# Values estimated by a neural network for real and hypothetical materials

Compound; Symmetry; System; Theory; Remark; Result
amorphous Si85Lu15 oxynitride with 17% N; -; -; ML-r2SCAN+rVV10; a learned potential made the glass; Young's modulus 93 GPa
amorphous SiO2-HfO2-ZrO2 (37 mol% HfO2 and 23 mol% ZrO2, balance SiO2); -; -; ML-r2SCAN+rVV10; a learned potential made the glass; Young's modulus 100 GPa
NiGa2SiO6; C2/c, monoclinic; -; ML-r2SCAN+U; without LO-TO splitting; highest zone-center phonon 909 cm⁻¹
NaCa7Be14InTe29; Imma, orthorhombic; -; ML-r2SCAN meta-GGA; -; formation energy -0.75 eV per atom
InAs0.875Sb0.125/MgSe0.9375Te0.0625 on MgSe(001); -; -; ML-HSE06 + spin-orbit coupling; this method failed a lab check; electron barrier from the first layer into the second 1.21 eV
YZn12 on Ge(110); -; -; ML-r2SCAN meta-GGA; -; interface energy 0.75 J/m²
Hf3Pd5; I4/mmm, tetragonal; -; ML-r2SCAN meta-GGA; -; plasma frequency 3.94 eV
amorphous Se69As26Si5; -; -; ML-r2SCAN+D3; a learned potential made the glass; formation energy -0.06 eV/atom
rhombohedral SrCN2(11-20)/tetragonal CuGaSe2(101) heterointerface; -; -; ML-r2SCAN+rVV10 with HSE06 band edges; -; valence offset (film less substrate) -1.36 eV
Au2CO; I-42d; (110) surface; ML-r2SCAN meta-GGA; -; ionization energy 5.82 eV
Ca8Rh2Ir3; C2/m, monoclinic; -; ML-r2SCAN meta-GGA; -; predicted band gap 0.00 eV
P63/mmc Zn(10-10) on P63mc ZnO(11-20); -; -; ML-r2SCAN+rVV10 with HSE06 band edges; this method failed a lab check; electron barrier 0.04 eV
Li2O(111)/Cu(001) interface; -; -; ML-r2SCAN+rVV10 with HSE06 band edges; -; electron barrier 4.61 eV
amorphous SiO2-Al2O3-ZrO2-SrO (molar ratio 54.2:13:16.9:15.8); -; -; ML-r2SCAN+rVV10; a learned potential made the glass; Young's modulus 79 GPa
Ca3AuN; Pm-3m; (210) surface; ML-r2SCAN meta-GGA; -; work function 2.72 eV
amorphous Sb44Se34Si22; -; -; ML-r2SCAN meta-GGA; a learned potential made the glass; static dielectric constant 18.8
BaAc2ZnO5; Pnma, orthorhombic; -; ML-r2SCAN meta-GGA; -; mean linear thermal expansion at 300 K 12.6 ppm/K
amorphous S42Te31Si27; -; -; ML-r2SCAN+D3; a learned potential made the glass; formation energy -0.35 eV/atom
cubic LaSe(100) on monazite-type LaVO4(001); -; -; ML-r2SCAN+rVV10 with HSE06 band edges; this method failed a lab check; electron barrier 0.55 eV
Al3AsTe2Se; Cm; -; ML-r2SCAN meta-GGA; -; electronic permittivity by r2SCAN 7.03
Ba0.5Sr0.5Zr0.5Hf0.5O3/PbSnO3 on PrScO3(001); -; -; an ML model of a dielectric-dependent hybrid + spin-orbit coupling; this method failed a lab check; electron barrier from the first layer into the second -1.78 eV
tetragonal MnF2(100)/cubic InP(110) heterointerface; -; -; ML-r2SCAN+rVV10 with HSE06 band edges; -; valence offset (film less substrate) -1.56 eV
MoIn7Ge8Sb16; C2, monoclinic; -; ML-r2SCAN+rVV10; -; shear modulus 21.7 GPa
La2MgSi2; P4/mbm, tetragonal; (201) face; ML-r2SCAN meta-GGA; -; work function 3.28 eV